Within ML-r2SCAN+rVV10 with HSE06 band edges, Cmcm TiSi2(021) on Fm-3m CaO(100) (remark: this method failed a lab check) is found to have a hole barrier height of 3.4 eV.
Within ML-r2SCAN+rVV10 with HSE06 band edges, the YRh2(100)/Si(110) contact (remark: this method failed a lab check) is found to have a hole barrier height of 0.5 eV.
Within ML-r2SCAN+rVV10 with HSE06 band edges, the TaN(11-20) [P-6m2]/BaHI(001) contact (remark: this method failed a lab check) is found to have a hole barrier height of 2.4 eV.
Within ML-r2SCAN+rVV10 with HSE06 band edges, the Pt(111)/LaOS(111) contact (remark: this method failed a lab check) is found to have a hole barrier height of 0.4 eV.
Within ML-r2SCAN+rVV10 with HSE06 band edges, the Tl(10-10)/AgScO2(0001) contact (remark: this method failed a lab check) is found to have a hole barrier height of 1.6 eV.
Within ML-r2SCAN+rVV10 with HSE06 band edges, the Pt2Si(112)/MgAl2Se4(0001) contact (remark: this method failed a lab check) is found to have a hole barrier height of 1.0 eV.
the TaSi2(10-10)/YScO3(110) contact was studied in ML-r2SCAN+rVV10 with HSE06 band edges (remark: this method failed a lab check), where its hole barrier height equals 4.1 eV.
Within ML-r2SCAN+rVV10 with HSE06 band edges, Im-3m Cr(100) on Fm-3m NaI(100) (remark: this method failed a lab check) is found to have a hole barrier height of 3.6 eV.